At the ML-r2SCAN level, Ga1 Mo1 Ru2 in P4/mmm shows a longitudinal sound velocity vL of 6.16 km s⁻¹.
At the ML-r2SCAN level, Fe12 Ga16 La3 Pt4 Y9 in I4mm shows a longitudinal sound velocity vL of 4.44 km s⁻¹.